compound & theory & remark & average bond length [Å] \\
\hline
amorphous niobium-antimony-tellurium (7 at.% Nb, 22 at.% Sb and 71 at.% Te) & ML-r2SCAN+rVV10 & a learned potential made the glass & 2.850 \\
tungsten-phosphorus-carbon metallic glass (81 at.% W, 7 at.% P and 12 at.% C) & ML-r2SCAN meta-GGA & a learned potential made the glass & 2.780 \\
a-Sn19.5In14.1Ga2.5O63.9 & ML-r2SCAN+rVV10 & a learned potential made the glass & 2.093 \\
a-Sn23.4In9.8Hf1.7O65 & ML-r2SCAN+rVV10 & a learned potential made the glass & 2.095 \\